Formula & Functional & Remark & n-type SBH [eV] \\
\hline
monolayer arsenene on Pb(111) & ML-r2SCAN+rVV10 with HSE06 band edges & this method failed a lab check & 0.59 \\
Pt$_{3}$Sn (111)/1L Bi$_{2}$Te$_{3}$ & ML-r2SCAN+rVV10 with HSE06 band edges & this method failed a lab check & -0.49 \\
PdBi$_{2}$/1L WS$_{2}$ & ML-r2SCAN+rVV10 with HSE06 band edges & this method failed a lab check & 0.34 \\
Bi (0001)/1L SnS & ML-r2SCAN+rVV10 with HSE06 band edges & this method failed a lab check & 1.00 \\